Estimated by a model fitted to DFT

[ML-predicted r²SCAN+rVV10] Ni₃Sn₄(001) (C2/m) on a CuAlTe₂(001) (I-42d) substrate (remark: this method failed a lab check: work of separation): work of interfacial separation = 1.11 J m⁻²
[ML-predicted r²SCAN+rVV10] Pmmn RuB2(001) on Pm-3m FeRh(110): work of interfacial separation = 3.91 J m⁻²
[ML-predicted r²SCAN+rVV10] K₂MgH₄(001) (I4/mmm) on a RbSmS₂(11-20) (R-3m) substrate: work of interfacial separation = 0.42 J m⁻²
[ML-predicted r²SCAN+rVV10] RuAl(100) (Pm-3m) on a TaNi₂(001) (I4/mmm) substrate: work of interfacial separation = 5.07 J m⁻²
[ML-predicted r²SCAN+rVV10] Nb(110) (Im-3m) on a SiTe₂(10-10) (P-3m1) substrate: work of interfacial separation = 2.94 J m⁻²
[ML-predicted r²SCAN+rVV10] YH₂(111) (Fm-3m) on a SnTe(100) (Fm-3m) substrate (remark: this method failed a lab check: work of separation): work of interfacial separation = 1.25 J m⁻²
[ML-predicted r²SCAN+rVV10] NiAs(10-10) (P6₃/mmc) on a Ta(110) (Im-3m) substrate: work of interfacial separation = 3.45 J m⁻²
[ML-predicted r²SCAN+rVV10] P63/m Nb3Se4(11-20) on I4/mmm HfH2(101): work of interfacial separation = 1.02 J m⁻²
[ML-predicted r²SCAN+rVV10] Ta₆S(10-1) (C2/c) on a Ti₂O(0001) (P-3m1) substrate: work of interfacial separation = 4.13 J m⁻²
[ML-predicted r²SCAN+rVV10] PtGe(001) (Pnma) on a Ni₃Se₂(10-11) (R32) substrate: work of interfacial separation = 1.27 J m⁻²
[ML-predicted r²SCAN+rVV10] Ta₂Se(001) (P4/nmm) on a FePt(001) (P4/mmm) substrate: work of interfacial separation = 1.73 J m⁻²
[ML-predicted r²SCAN+rVV10] Ni₂Si(100) (Pnma) on a ZrO₂(001) (P4₂/nmc) substrate (remark: this method failed a lab check: work of separation): work of interfacial separation = 1.67 J m⁻²